{"formula": "MnNb2(P2O7)3", "sg": "P21/c", "xc": "ML-r²SCAN+U", "elastic constant (C11) [GPa]": 94}
{"formula": "CrAu2", "sg": "Cmcm, orthorhombic", "xc": "ML-DFT-r2SCAN", "elastic constant (C11) [GPa]": 184}
{"formula": "LaAu2Al2", "sg": "P4/nmm, tetragonal", "xc": "ML-DFT-r2SCAN", "elastic constant (C11) [GPa]": 170}
{"formula": "Ca3AsTa2O9", "sg": "P-3m1, trigonal", "xc": "ML-r²SCAN+U", "elastic constant (C11) [GPa]": 245}
{"formula": "Mg3Zr4InSn2Pt4", "sg": "R3m, rhombohedral", "xc": "ML-DFT-r2SCAN", "elastic constant (C11) [GPa]": 208}
{"formula": "La2Zn", "sg": "I4/mmm", "xc": "ML-DFT-r2SCAN", "elastic constant (C11) [GPa]": 70}
{"formula": "AlFe3B2Mo9N3", "sg": "P-43m, cubic", "xc": "ML-DFT-r2SCAN", "elastic constant (C11) [GPa]": 471}
{"formula": "Cu3TeSe2", "sg": "Cc, monoclinic", "xc": "ML-r²SCAN+rVV10", "elastic constant (C11) [GPa]": 88}
{"formula": "CaIn6Ni4Pt6Rh4", "sg": "Amm2, orthorhombic", "xc": "ML-DFT-r2SCAN", "elastic constant (C11) [GPa]": 242}
{"formula": "Zr2AsPSe2", "sg": "Imm2, orthorhombic", "xc": "ML-DFT-r2SCAN", "elastic constant (C11) [GPa]": 209}
{"formula": "ordered LaVTe0.25Se2S1.75", "sg": "P-1, triclinic", "xc": "ML-r²SCAN+rVV10", "elastic constant (C11) [GPa]": 70}
{"formula": "ScNiIr2", "sg": "Amm2, orthorhombic", "xc": "ML-DFT-r2SCAN", "elastic constant (C11) [GPa]": 365}
{"formula": "Cr12H12Pb2CoN2", "sg": "P-1, triclinic", "xc": "ML-r²SCAN+rVV10", "elastic constant (C11) [GPa]": 132}
{"formula": "Sc8TaMnIn2Co11", "sg": "P4/mmm, tetragonal", "xc": "ML-DFT-r2SCAN", "elastic constant (C11) [GPa]": 220}
{"formula": "Hf3InCN", "sg": "P-3m1", "xc": "ML-DFT-r2SCAN", "elastic constant (C11) [GPa]": 333}
{"formula": "Mg2RuGe2", "sg": "C2/m, monoclinic", "xc": "ML-DFT-r2SCAN", "elastic constant (C11) [GPa]": 136}
{"formula": "Sr2Ir2InAs", "sg": "P-3m1, trigonal", "xc": "ML-DFT-r2SCAN", "elastic constant (C11) [GPa]": 151}
{"formula": "LaMgAuIn", "sg": "F-43m", "xc": "ML-DFT-r2SCAN", "elastic constant (C11) [GPa]": 83}
{"formula": "TiSc4Ge2", "sg": "Pnnm, orthorhombic", "xc": "ML-DFT-r2SCAN", "elastic constant (C11) [GPa]": 143}
{"formula": "Li3PbO4", "sg": "C2/m, monoclinic", "xc": "ML-r²SCAN+U", "elastic constant (C11) [GPa]": 148}
{"formula": "Cs4Ni9Sb2S6", "sg": "I4mm", "xc": "ML-DFT-r2SCAN", "elastic constant (C11) [GPa]": 75}
{"formula": "Ga2Te3", "sg": "Cc", "xc": "ML-r²SCAN+rVV10", "elastic constant (C11) [GPa]": 59}
{"formula": "SrAg2Ge2", "sg": "P4/nmm, tetragonal", "xc": "ML-DFT-r2SCAN", "elastic constant (C11) [GPa]": 97}
{"formula": "Ba2NiZnGa4", "sg": "Amm2, orthorhombic", "xc": "ML-DFT-r2SCAN", "elastic constant (C11) [GPa]": 93}